Estimates from a network trained on simulations for materials that may not exist (not simulated directly)

With ML-r2SCAN, we obtain for tetragonal Y2Pt3AlGe4 [P-4m2, tetragonal] a mean ε2 over 800–2500 nm (interband only, no Drude term) of 25.7.